These calculated values have been blurred a little, so none is exact.

Method: approximate HSE06; property: pair binding energy for neutral defects (positive if bound); structure: a pair made of H in an interstitial position and a vacant Ca site (H_i–Va_Ca) in fluorite CaF2 (remark: the host may rearrange around v_Ca(0)); value: about 6.82 eV.
What does approximate r²SCAN+rVV10 with HSE06 band edges give for the VBO (WTeSe − MgBr2) of the MgBr2/WTeSe vdW heterojunction (remark: this method failed a lab check: barrier for holes)? 2.4 eV.
With the approximate r2SCAN functional, the GB segregation free energy for Au with Ca in solid solution (900 K) works out to -0.52 eV.
Result for the HfSe3/HfS3 vdW heterojunction (remark: this method failed a lab check: barrier for holes), approximate r²SCAN+rVV10 with HSE06 band edges level, VBO (HfS3 − HfSe3): about -0.6 eV.
Modelling the PtTe2/ZnPS3 vdW heterojunction with approximate r²SCAN+rVV10 with HSE06 band edges, one finds that the CBO (PtTe2 − ZnPS3) is about -0.36 eV.
The segregation energy per defect for a Σ5(310) grain boundary in Mo with C in hole 1 and C in hole 3 and S for its roomy atom and S for its tight atom, in a 3-fold cell, according to approximate r2SCAN, is about -1.3 eV.
Note on Ba0.5Ca0.5SnO3/KTa0.75Sb0.25O3 on KTa0.75Sb0.25O3(001): VBO (Ba0.5Ca0.5SnO3 − KTa0.75Sb0.25O3) with approximate dielectric-dependent hybrid+SOC is about -0.32 eV.
Turning to the InSe/WSe2 vdW heterojunction, the approximate r²SCAN+rVV10 with HSE06 band edges CBO (InSe − WSe2) amounts to -0.30 eV.
For the pair binding energy for neutral defects (positive if bound) of a pair made of a W dopant on a Hf site and a Ga dopant on a Hf site (W_Hf–Ga_Hf) in ordered Hf0.5Zr0.5O2 (Pc, no. 7, long-range-ordered alloy) (remark: a level of Ga_Hf–W_Hf may be missing), approximate HSE06 yields about 3.10 eV.
Next is Mg migration by the vacancy mechanism in Al (Fm-3m, fcc, on Al's site, paired with a vacancy of Al), where approximate r2SCAN puts the binding energy of the solute-vacancy pair (positive when bound) at about 0.00 eV.
If you need the transition level ε(-2/-1) measured down from the CBM for a pair made of a Cd dopant on a Ga site and a Be dopant on a Ga site (Cd_Ga–Be_Ga) in wurtzite GaN, approximate HSE06 gives 2.4 eV.
Estimated VBO (WSeTe − BiClTe) for BiClTe on WSeTe (remark: this method failed a lab check: barrier for holes) (approximate r²SCAN+rVV10 with HSE06 band edges): 1.6 eV.
Applied to Li on Be's site next to a vacancy of Be in wurtzite BeO (P63mc) (remark: Li_Be–v_Be(+2) can rearrange into a lower defect; the host may rearrange around Li_Be–v_Be(+2); Li_Be–v_Be(+1) can rearrange into a lower defect; Li_Be–v_Be can rearrange into a lower defect), approximate HSE06 gives the transition level ε(+1/+2) measured from the VBM as about 0.13 eV.
Note that the approximate HSE06+SOC VBO (Ge − Si0.53125Ge0.46875) for a Ge/Si1−xGex (x = 0.46875) heterostructure on Si0.25Ge0.75(001) is about 0.5 eV.
The predicted VBO (CdSe − ZnTe) for a CdSe/ZnTe heterostructure on CdSe(001), using approximate HSE06+SOC, is -0.87 eV.
For a system consisting of a LaGaxSc1−xO3 (x = 0.75)/LaScO3 heterostructure on SrSnO3(001), the approximate dielectric-dependent hybrid+SOC VBO (LaGa0.75Sc0.25O3 − LaScO3) is about -0.11 eV.
Evaluating the three-dimensional migration energy for Pt_i diffusion in zinc-blende ZnTe (net charge 0) with approximate HSE06 gives 0.8 eV.
